Estimates, from a fitted model

Columns: ML-estimated band-gap energy [eV]; ML-estimated volume per atom [Å³]; ML-estimated enthalpy of formation ΔH_f [eV/atom]; ML-estimated Debye characteristic temperature [K]
Na2NiSe2, 1.10 21.3 -0.86 231
Pb0.99Hf0.01MoO4, 3.59 15.02 -1.82 247
CdGe0.1Sn0.9As2, 0.28 27.5 -0.14 230
Ga2Fe2Cu6NiS12, 0.93 18.19 -0.54 315
Cd0.97Zn0.03S, 2.45 24.9 -0.79 218
Li0.8H0.2In2CuSe4, 1.36 24.5 -0.68 219
Gd(GaS2)3, 2.80 21.5 -1.29 285
Er0.3Gd0.7CuCa0.05O2, 3.56 15.50 -2.60 312
In8.5Bi17.5S38, 1.32 24.2 -0.45 206
La0.85Rh0.15Br3 [R-3], 2.57 31.3 -2.05 160
Ag3Ta2AsS11, 1.65 22.0 -0.49 193
Cd0.14Zn0.86S, 3.32 20.5 -1.00 318
FeBi2O4Cl, 1.86 15.78 -1.42 251
BaMoS4, 2.06 27.1 -1.19 197
MgAg2GeSe4, 1.85 25.2 -0.54 191
CuGe0.95Pd0.05H2O4, 3.54 10.12 -1.34 425
Cu0.45Ag0.5AlTe1.99Se0.01, 2.14 28.4 -0.45 206
La2LiNbO6, 4.02 12.82 -3.34 396
tetragonal Y0.5La0.5CuTeO [P4/nmm], 2.17 19.39 -2.02 243
KAg2PSe4, 2.15 25.7 -0.45 169
CeTmSe3, 1.10 25.9 -2.14 228
orthorhombic Ho2Ge0.2Si1.8O7 [Pna21], 6.77 12.17 -3.53 504
ScNb(CaS3)2, 1.34 21.1 -1.88 355
Ga0.25In0.75As0.76Sb0.24, 0.38 27.9 -0.26 247